Estimates, from a fitted model

# ML-estimated bandgap [eV]
Sr$_{2}$CrSbO$_{5.96}$S$_{0.04}$ [Fm-3m, #225] | 2.59
SrAl$_{2}$GeO$_{6}$ | 5.74
AgHf$_{0.1}$Mo$_{1.9}$O$_{6}$ | 2.70
Fe$_{0.4}$Mn$_{0.6}$Al$_{2}$O$_{4}$ | 3.91
HMgVO$_{4}$ | 3.39
Ta$_{1.2}$Nb$_{0.8}$PdS$_{5}$ | 0.58
S$_{0.98}$Se$_{0.02}$ [P3$_{1}$21, #152] | 2.69
LiZrPO5 | 5.97
CsGdSe2 | 3.07
La$_{3}$InSn$_{0.495}$Ge$_{0.005}$S$_{7}$ | 2.40
Ca$_{2}$ScAsO$_{6}$ | 4.03
MgZrV$_{2}$O$_{8}$ | 3.06
K$_{2}$Li$_{2}$O$_{4}$Si | 6.32
ScCa$_{0.0276}$Mn$_{0.0024}$CuO$_{2}$ | 3.92
V0.09Ge0.91S2 [P-3m1] | 2.33
GaAs0.83Bi0.17 | 0.55